Estimates, from a fitted model

For each compound: ML-estimated electronic permittivity; ML-estimated volume per atom [Å^3]; ML-estimated bulk modulus [gigapascals]; ML-estimated thermal conductivity [W/(m K)]
lead zinc niobium sulfide (Pb3ZnNb2S9), 8.5 23 36.6 0.72
copper chromium cadmium oxide (Cu0.03Cr2Cd0.97O4), 4.53 11.3 198 7.6
vanadium zinc oxide (V2Zn5O10), 4.05 12.1 105 2.69
VP8Ru3, 19.4 14.3 187 9.6
LiNbO5Pb, 4.98 12.4 100 2.21
rubidium nickel selenide (Rb2Ni3Se4), 6.3 25 24.3 1.55
Ti2TbI3Cl8, 4.15 32 12.7 0.63
samarium hafnium oxide (Sm2Hf2O7), 4.17 13.5 175 1.96
cadmium gallium oxide (Cd7GaO12), 4.38 13.2 130 3.35
AlVO4 (aluminum orthovanadate), 3.77 11.5 120 4.45
LuK3Ge2O7, 2.79 16.2 65 2.07
aluminum gallium nitride (Al0.84Ga0.16N), 4.28 10.6 204 23.7
RhN2 (rhodium dinitride), 17.5 8.9 306 77
Bi2Se2.9S0.1, 20.4 28 39.6 0.84
Sm2SrO4, 4.05 15.6 112 2.03
IrP12C4, 8.4 18.0 65 11.6
barium copper fluoride (Ba0.98Cu0.02F2), 2.03 19.8 56 4.05
NdSrB3O7, 3.17 11.2 113 2.57
YH3Br6, 3.18 26 11.1 0.98
AlZrCaKO5, 3.34 13.4 105 2.83
BaP2TeO8, 3.13 14.5 46.0 1.76